{"formula": "(10-1) monoclinic La4Al4Br5 surface", "sg": "C2/m", "xc": "ML-r2SCAN+rVV10", "directionally averaged tensile surface stress [N/m]": 0.2}
{"formula": "rhombohedral Sr3WO6", "sg": "R-3", "xc": "ML-DFT-r2SCAN", "F_vib(100 K) [meV per atom]": 55}
{"formula": "orthorhombic BaAuTeF", "sg": "Cmme", "xc": "ML-DFT-r2SCAN", "F_vib(600 K) [meV per atom]": -232}
{"formula": "tetragonal Ti5VPt4", "sg": "P4/mmm", "xc": "ML-DFT-r2SCAN", "bulk modulus [GPa]": 184}
{"formula": "tetragonal Mg3HfPd4", "sg": "I4/mmm", "xc": "ML-DFT-r2SCAN", "reflectance at the dip [%]": 42}
{"formula": "cubic Sc4RhIn", "sg": "F-43m", "xc": "ML-DFT-r2SCAN", "DOS at the Fermi level [per eV per atom]": 0.57}
{"formula": "rhombohedral FrKI2", "sg": "R-3m", "xc": "ML-r2SCAN+rVV10 shifted to the HSE06 gap", "double refraction at long wavelengths": 0.005}
{"formula": "monoclinic Tl2In4SiO9", "sg": "P2_1/m", "xc": "ML-DFT-r2SCAN", "electronic zero-frequency reflectivity R(0)": 0.13}